Surrogate-model predictions

At the ML-estimated HSE06 level, a nearest-neighbor Zr_Hf–Niᵢ pair in m-hafnium oxide shows a binding energy Eb (> 0 is attractive) for (Zr_Hf–Niᵢ)[+2] from Zr_Hf[0] + Niᵢ[+2] of 0.03 eV. According to ML-estimated HSE06, Ca on Al's site next to Ga on Al's site in θ-Al2O3 (C2/m) has a binding energy Eb (> 0 is attractive) for (Ca_Al–Ga_Al)[0] from Ca_Al[0] + Ga_Al[0] of 0.03 eV. According to ML-predicted HSE06, a nearest-neighbor B_Si–Clᵢ pair in silicon has a binding energy Eb (> 0 is attractive) for Fermi energy at mid-gap of 0.77 eV. At the ML-estimated HSE06 level, In on Si's site next to a vacancy of C in 4H-SiC (P63mc) shows a binding energy Eb (> 0 is attractive) for (In_Si–Vac_C)[-2] from In_Si[-1] + Vac_C[-1] of 1.5 eV. At the ML-HSE06 level, a nearest-neighbor Be_Si–Kᵢ pair in α-quartz silica shows a binding energy Eb (> 0 is attractive) for (Be_Si–Kᵢ)[-1] from Be_Si[-2] + Kᵢ[+1] of 2.84 eV.